Estimated by a model fitted to DFT

rock salt magnesium oxide, Cl_i migration, triply positive by ML-predicted DFT-HSE06 => migration barrier 1.91 eV
diamond-cubic carbon, W_i migration, doubly positive by estimated DFT-r2SCAN => migration barrier 2.93 eV
CdTe (F-43m), Mn migration by the interstitial mechanism, zinc-blende, charge +1 by estimated DFT-r2SCAN => migration barrier 0.48 eV
zinc blende indium phosphide, Ni_i migration, doubly positive by ML-predicted DFT-r2SCAN => migration barrier 0.97 eV